ML estimates for known or invented materials

With an ML model of the study of adsorption in HSE06 (starting from r2SCAN+rVV10's structures), we obtain for the (0001) surface of SmNb2C2 (R-3m) a ΔE_ads(CO) at the HSE06 level of -2.39 eV. Calculations on the (010) TiSb₂S₅ surface (C2/m) with ML-RPBE yield an E_ads of OH (RPBE) of 0.67 eV. Calculations on the (112) surface of TiCoSe (P4/nmm) with ML-RPBE yield a RPBE ΔE_ads(*O) of -1.19 eV. Calculations on the (102) surface of Y4CoPd3 (P4/mmm) with ML-RPBE yield a RPBE ΔE_ads(*N) of -1.25 eV. Calculations on the (001) surface of Sr2UIn4Sn5 (P4mm) with ML-RPBE yield a RPBE ΔE_ads(*O) of -0.46 eV. With ML-RPBE, we obtain for the (001) Ta₂RuAu surface (P4/nmm) a RPBE ΔE_ads(*O) of 1.93 eV. Calculations on the (131) NaNi₄CoO₆ surface (C2/m) with ML-RPBE yield a RPBE ΔE_ads(*H) of -0.38 eV. Calculations on the (100) Ca₂NiPtSn₄ surface (Amm2) with ML-r2SCAN meta-GGA yield a r²SCAN adsorption energy of O of -1.17 eV. With an ML model of the study of adsorption in HSE06+D4 (starting from r2SCAN's structures), we obtain for the (101) surface of NiInPt (P42/mmc) an adsorption energy of hydrogen from HSE06 with the D4 dispersion correction of -0.69 eV. Calculations on the (112) SrCu₂Cr₂ surface (P4/nmm) with an ML model of the study of adsorption in HSE06+D4 (starting from r2SCAN's structures) yield an adsorption energy of fluorine from HSE06 with the D4 dispersion correction of -2.42 eV. With ML-RPBE, we obtain for the (021) Ce₂Au₄V₃ surface (Cmce) a RPBE ΔE_ads(*O) of -2.18 eV. Calculations on the (001) surface of Hf5Zr5Tc2Pt8 (I4mm) with an ML model of the study of adsorption in HSE06+D4 (starting from r2SCAN's structures) yield an E_ads of OH (HSE06+D4) of -1.04 eV.